Estimated by a model fitted to DFT

compound & symmetry & case & functional & remark & result \\
\hline
3C-SiC & F$\bar{4}$3m & $\mathrm{Te_{C}}$-$\mathrm{Au_{C}}$ & ML-predicted HSE06 hybrid DFT & shallow levels aren't counted & transition level above valence band (+1/0) 1.44 eV \\
cubic BAs & - & $\mathrm{Y_{B}}$-$\mathrm{C_{B}}$ & ML-estimated HSE06 hybrid DFT & - & binding energy (positive if they attract) (C_B(-1) + Y_B(0) → C_B–Y_B(-1)) 0.55 eV \\
wurtzite GaN & P63mc & Sn on Ga's site next to interstitial Mn & ML-predicted HSE06 hybrid DFT & shallow levels aren't counted & transition level above valence band (+3/+2) 1 eV \\
Sc$_{2}$O$_{3}$ & Ia$\bar{3}$ & oxygen-vacancy-assisted migration of oxygen-site chlorine, bixbyite, 1+ charge state & ML-predicted r2SCAN meta-GGA & - & migration barrier 2.96 eV \\
rutile SnO$_{2}$ & P4$_{2}$/mnm & $\mathrm{Si_{Sn}}$-$\mathrm{Li_{Sn}}$ & ML-predicted HSE06 hybrid DFT & shallow levels aren't counted & transition level above valence band (0/-1) 1.08 eV \\
c-BN & - & $\mathrm{Na_{i}}$-$\mathrm{S_{N}}$ & estimated HSE06 hybrid DFT & - & binding energy (positive if they attract) (S_N(+1) + Na_i(0) + e⁻ → S_N–Na_i(0)) 0.72 eV \\
baddeleyite (ZrO$_{2}$) & - & $\mathrm{Mn_{i}}$-$\mathrm{V_{Zr}}$ & ML-predicted HSE06 hybrid DFT & - & binding energy (positive if they attract) (Fermi level at mid-gap) 4.48 eV \\
cubic CdTe & - & $\mathrm{Sn_{Cd}}$-$\mathrm{Mg_{Cd}}$ & estimated HSE06 hybrid DFT & shallow levels aren't counted & transition level above valence band (+2/0) 0.9 eV \\